Crystal  Symmetry  Method  Result
α-In2Se3 monolayer (octahedral In down)/Al (110) interface  -  ML-r2SCAN+rVV10  rigid work of separation 1.70 J/m2
BaTi(O2)2  I41/a  ML-r2SCANh  optical dielectric constant 3.38